Machine-learning estimates, not calculations

We ran ML-HSE06 on the Li_Hf-Re_Hf complex in Hf0.5Zr0.5O2 in hafnia's polar orthorhombic form, with Hf and Zr in alternate (001) planes and found that its energy lowering upon pairing, Li_Hf(-3) + Re_Hf(0) → Li_Hf–Re_Hf(-3) is 0.16 eV. When a complex of a N atom occupying an O site and a Si vacancy in low quartz (SiO2) is calculated with estimated HSE06, the binding energy for N_O(-1) + v_Si(-2) → N_O–v_Si(-3) is 1.03 eV. We ran ML-estimated HSE06 on titanium in place of one hafnium atom beside tantalum replacing a hafnium atom in monoclinic HfO2 and found that its binding energy (positive if they attract) (Ta_Hf(+1) + Ti_Hf(0) → Ta_Hf–Ti_Hf(+1)) is 0.08 eV. We ran surrogate HSE06 on the nearest-neighbour pair of substitutional B on the Ga site and one Mo atom in place of a host Ga atom in wurtzite GaN and found that its association energy for B_Ga(0) + Mo_Ga(+1) → B_Ga–Mo_Ga(+1) is 0.26 eV. We ran surrogate HSE06 on the Mg_Si-F_i complex in diamond cubic Si [Fd-3m] and found that its binding energy of the pair in charge state +1 is 1.64 eV. We ran surrogate HSE06 on Ge substituting for Zr immediately neighbouring a single Zn atom replacing Zr in monoclinic ZrO2 and found that its pair binding energy (Ge_Zr(-2) + Zn_Zr(-2) → Ge_Zr–Zn_Zr(-4)) is -0.3 eV. When the first-neighbour pair formed by a single As atom replacing O and the O vacancy in rutile SnO2 [P42/mnm] is calculated with ML-HSE06, the fixed-charge binding energy for As_O(+1) + v_O(+2) → As_O–v_O(+3) is 0.35 eV. When a complex of Mg on the Si sublattice and the Zn-on-Si substitution at nearest-neighbour separation in β-Si3N4 [P63/m] is calculated with ML-HSE06, the binding energy (attraction positive) for Mg_Si(-2) + Zn_Si(-1) → Mg_Si–Zn_Si(-3) is -0.68 eV. We ran ML-hybrid DFT (HSE06) on a P substitutional adjacent to an interstitial vanadium atom in α-germanium and found that its association energy (> 0 is attractive) for P_Ge⁺¹ + vanadium_i⁰ → (P_Ge-vanadium_i)⁺¹ is 0.25 eV. We ran ML-predicted HSE06 on Hf on Ge's site next to Sr on Ge's site in quartz-type GeO2 and found that its binding energy of the neutral pair is 0.91 eV. When the S_O-Ti_Si complex in zircon-type HfSiO4 is calculated with ML-estimated HSE06, the pair binding energy for a Fermi level at mid-gap is 0.32 eV. We ran estimated HSE06 on Sn on Si's site next to interstitial Li in zinc-blende SiGe (an ordered alloy) and found that its binding energy of the +1 complex is 0.09 eV.